Estimates, from a fitted model

For each compound: ML-estimated band gap [eV]; ML-estimated static dielectric constant ε_s
Ba0.05Sr0.95Cu2O2 is 3.3 13.0
Br3 H2 O9 Rb1 [#1] is 5.1 6.8
Hg1 K2 Se2 is 2.4 8.8
Al0.08In0.92P is 1.6 12.3
Au1 Br4 Pd1 is 1.4 7.3
Na1 Nd1 O6 S2 [#62] is 5.7 9.0
In0.55Ga0.45As is 0.74 14.2
CsYb0.92Cr0.08ZnS3 is 2.4 10.4
K2C0.5N1.5O4 is 4.0 4.83
Ca0.92Sr0.08CdO2 is 3.6 16.0
Se2 Si1 Sr2 Te2 is 1.9 11.5
Os2SeI2O11 is 2.2 11.3
Tl2SnAs2PdSe8 is 1.1 30.7
Bi1 Ga1 Se3 is 1.3 25.0
Ca3 Cl2 Ni2 O4 is 2.3 10.3
Na3BiV2O8 [P21/c] is 2.7 12.7
Ca2 Eu1 O6 Ta1 is 3.4 26.5
Cd2Cl8Cs2Pd is 2.5 6.5
Er0.8Eu0.2Cl3 is 3.9 6.5
CsTi0.23W1.77O6 is 3.3 24.9
Sr4Pd0.98Hg0.02O6 is 2.0 13.2
KNa2P2.2As0.8O9 is 5.6 6.8
Ag1 Cl7 Eu2 is 2.9 8.1
H2 Na1 O4 V1 is 3.3 6.7